These calculated values have been blurred a little, so none is exact

Si, complex formed by a substitutional tin dopant and the iron interstitial / approximate HSE06 hybrid DFT / transition level above valence band (+1/0) 0.9 eV
h-BN [P63/mmc], complex formed by antisite boron on the nitrogen sublattice and a beryllium substitutional on boron / approximate HSE06 hybrid DFT / transition level above valence band (-1/-2) 4.56 eV
c-In2O3, complex formed by the indium vacancy and the hydrogen interstitial / approximate HSE06 hybrid DFT (remark: the host may rearrange around v_In–H_i(+2); the host may rearrange around v_In–H_i(+1)) / transition level above valence band (+2/+1) 0.59 eV
HfO2 [Pca21], Al on Hf's site next to N on O's site / approximate HSE06 hybrid DFT (remark: Al_Hf–N_O(+4) has rearranged away from the named sites) / transition level above valence band (+4/+3) 0.31 eV
tetragonal HfSiO4 [I41/amd], complex formed by a fluorine substitutional on oxygen and a nitrogen substitutional on oxygen / approximate HSE06 hybrid DFT / transition level above valence band (+2/+1) 1.25 eV
4H-SiC, complex formed by a gallium substitutional on silicon and the silicon vacancy / approximate HSE06 hybrid DFT (remark: Ga_Si–v_Si(-4) may not be converged; Ga_Si–v_Si can rearrange into a lower defect) / transition level above valence band (-3/-4) 3.23 eV
diamond (C), complex formed by a vacancy and the hydrogen interstitial / approximate HSE06 hybrid DFT / transition level above valence band (+1/0) 0.43 eV
α-Al2O3 [R-3c], C on O's site next to N on O's site / approximate HSE06 hybrid DFT / transition level above valence band (+1/0) 3.12 eV
low quartz (SiO2), complex formed by a germanium substitutional on silicon and a phosphorus substitutional on silicon / approximate HSE06 hybrid DFT (remark: the host may rearrange around Ge_Si–P_Si(-1)) / transition level above valence band (+1/-1) 5.45 eV
wurtzite GaN [P63mc], Mn on Ga's site next to interstitial Be / approximate HSE06 hybrid DFT / transition level above valence band (+2/+1) 0.56 eV
wurtzite AlN [P63mc], Hf on Al's site next to Ti on Al's site / approximate HSE06 hybrid DFT / transition level above valence band (0/-1) 5.22 eV
monoclinic HfZrO4 [Pc], complex formed by a titanium substitutional on hafnium and an yttrium substitutional on hafnium, an ordered alloy / approximate HSE06 hybrid DFT / transition level above valence band (-2/-3) 5.34 eV
rhombohedral perovskite LaAlO3, complex formed by a calcium substitutional on lanthanum and the hydrogen interstitial / approximate HSE06 hybrid DFT / transition level above valence band (0/-2) 4.81 eV